Approximate values from a learned model for real and hypothetical materials (not simulated directly).

compound	symmetry	case	theory	result
Ca4Pu2ScGeO12	C2221	-	ML-r2SCAN shifted to the HSE06 gap	index of refraction at 589 nm 2.14
Rb2GeMoO6	R3	-	ML-r2SCAN	cohesion energy 4.83 eV per atom
PrRh3B2	P6/mmm	-	ML-r2SCAN	Young's modulus of elasticity 256 GPa
MoB2O6	C2/c	at 300 K	ML-r2SCAN+rVV10	median mean free path of heat-carrying phonons 13.0 nm
AgBiGe2Te6	C2/c	-	ML-r2SCAN shifted to the HSE06 gap	birefringence at a wavelength of 589 nm 0.61
LaGaO3	Pnma	-	ML-r2SCAN+U	average phonon frequency 313 cm-1
FrYMo2O8	P2/c	-	ML-r2SCAN	intensity of the strongest infrared line 2310 km/mol
BaLa5	P4/mmm	-	ML-r2SCAN	elastic anisotropy (universal index) 1.04
NaZrTcW2O12	Cm	-	ML-r2SCAN	electron polaron stabilization energy 319 meV
CuSe6I2	P-1	-	ML-r2SCAN+rVV10	mass density 4.99 g/cm³
MgGe(SO4)2	C2/m	-	ML-r2SCAN	frequency of the strongest IR mode 995 cm-1
GdBi3O6	R-3	-	ML-r2SCAN	shear-wave speed cs 1.89 km s⁻¹